crystal & space group & case & functional & remark & result \\
\hline
amorphous Si-Hf-Zr-O-N (cation ratio Si:Hf:Zr = 47:30:23, N/(N+O) = 0.25) & - & - & ML-r²SCAN+rVV10 & a learned potential made the glass & ΔEf -2.80 eV/atom \\
Ga (010) on Sc-terminated ScB₂ (112̄1) (aluminium diboride structure) & - & - & ML-r²SCAN+rVV10 & this method failed a lab check & separation work 2.09 J/m2 \\
Ga₂OF₄ & P2₁/c, #14 & (0 1 0) face & ML-r2SCAN & - & VBM depth below vacuum 8.95 eV \\
Mg2As2O7 & C2/m & Ni on Mg's site & ML-r²SCAN with HSE06 band edges & further charges may be stable & trap level Et − Ev (0/-1) 5.00 eV \\
C₁₀H₂₂N₄O₈ & P1, #1 & - & ML-HSE06 & - & estimated E_gap 5.59 eV \\
KAc2NbO6 & P21/c & - & ML-HSE06 & - & static dielectric constant κ 26.9 \\
Nb₂MoW₃O₁₆ & P1, #1 & - & ML-r²SCAN+rVV10 & - & formation energy per atom -2.46 eV/atom \\
Ta₃Re in contact with a-ZrO₂, interfacial oxygen 7 nm⁻² & - & - & ML-r2SCAN & a learned potential made the glass & work of separation W_sep without relaxation 3.28 J/m2 \\
BaH₂Cl & Fmmm, #69 & - & ML-r²SCAN+rVV10 & - & effective mass of a hole (m*h) 1.18 mₑ \\
BaMn₂(P₂O₇)₂ & P1̄, #2 & (0 0 1) face & ML-RPBE & - & RPBE-calculated nitrogen adsorption energy ΔE_N* 2.60 eV \\
SrCaY₂O₄F₂ & C2/m, #12 & - & ML-r2SCAN & - & formation energy per atom -3.72 eV/atom \\
Zn2FeS3 & I4/mmm & (001) surface & ML-r2SCAN & - & H₂O adsorption energy (r2SCAN) -0.61 eV \\
Cu₂OSe & P4̄m2, #115 & (1 0 0) face & ML-r2SCAN & - & surface energy σ 0.49 J/m2 \\
Pb (111) on Sr-terminated SrZrO₃ (010) (orthorhombic perovskite structure) & - & - & ML-r²SCAN+rVV10 with HSE06 band edges & - & n-type Schottky barrier height 2.18 eV \\
MnScTiO₅ & P1̄, #2 & (1 1 1) face, from the bulk band edges & ML-HSE06 & - & VBM depth below vacuum 7.19 eV \\
Ba2ZnMoO6 & Fm-3m & - & ML-r2SCAN & without LO-TO splitting & highest-frequency Γ mode without LO–TO splitting 783 cm^-1 \\